Surrogate-model predictions

| compound | method | remark | W_sep [J/m^2] |
|---|---|---|---|
| Fd-3m YNi2(110) on P4/mmm SrNb4O6(001) | surrogate r²SCAN+rVV10 | - | 2.09 |
| Fm-3m Th(111) on Fd-3m YPt2(111) | surrogate r²SCAN+rVV10 | - | 3.7 |
| hexagonal Tm(0001)/α-Cr₂O₃(011̄2) interface | surrogate r²SCAN+rVV10 | this method failed a lab check: work of separation | 3.47 |
| hexagonal NbAu₂(101̄0)/tetragonal BaNb₇O₉(001) interface | surrogate r²SCAN+rVV10 | - | 2.41 |
| Rh(111) on SiO2(110) (rutile structure) | surrogate r²SCAN+rVV10 | this method failed a lab check: a work of adhesion's change between two substrates | 0.95 |
| perovskite KMgH₃(100)/tetragonal ZnGa₂Se₄(001) interface | surrogate r²SCAN+rVV10 | - | 1.3 |
| WC-type MoP(0001)/tetragonal LaOF(100) interface | surrogate r²SCAN+rVV10 | this method failed a lab check: work of separation | 1.37 |
| B2 HoRh(100)/cubic YIr₂(100) interface | surrogate r²SCAN+rVV10 | - | 4.32 |
| cubic Ge(110)/orthorhombic SiSe₂(100) interface | surrogate r²SCAN+rVV10 | - | 0.22 |
| bcc Mo(100)/tetragonal Y₂BiO₂(001) interface | surrogate r²SCAN+rVV10 | - | 2.72 |
| monoclinic Nb₂Se(001)/CsCl-type NdCd(100) interface | surrogate r²SCAN+rVV10 | - | 1.91 |
| hcp Er(101̄0)/TiO₂(101) [P4₂/mnm] interface | surrogate r²SCAN+rVV10 | this method failed a lab check: work of separation | 3.4 |